Rough figures, taken from calculations and perturbed at random.

According to approximate DFT (r2SCAN), the upper limit of the migration energy for three-dimensional diffusion for the O–vacancy pair moving on the N sublattice in WC-type TaN equals 6.00 eV.
According to approximate DFT (r2SCAN), the (0/+) defect level above the top of the valence band for an oxygen–aluminum divacancy in θ-Al2O3 equals 0.3 eV.
Q: What is the approximate HSE06+SOC CBO (second layer relative to the first layer) for InP/In0.6875Al0.3125As0.625P0.375 on InP(110)? A: -0.19 eV.
As for Al on Ge's site next to a vacancy of O in rutile GeO2 (P42/mnm), the pair binding energy (> 0 is attractive) for neutral pair from neutral constituents with approximate hybrid DFT (HSE06) comes out at about 2.52 eV.
Approximate DFT (r2SCAN) puts the pair binding energy (> 0 is attractive) for (Sc_Hf-Y_Hf)^{+} formed from Sc_Hf^{+} + Y_Hf^{0} for Hf-site Y complexed with Hf-site Sc in HfO2 (Pca21, orthorhombic) (remark: the host may rearrange around Sc_Hf–Y_Hf(+1); a lower state of Sc_Hf–Y_Hf(+1) may be missing; the host may rearrange around Sc_Hf(+1)) at about 0.06 eV.
Within approximate hybrid DFT (HSE06), the metastable donor ionization energy (0/+) for As-site Te complexed with Ga-site Si in zinc-blende GaAs comes to about 0.20 eV.
The value we adopt for the approximate r²SCAN+rVV10 with HSE06 band edges CBO (film relative to the substrate) of the R-3m Bi2Te3 (0001)/Amm2 BaTiO3 (010) interface is about -1.68 eV.
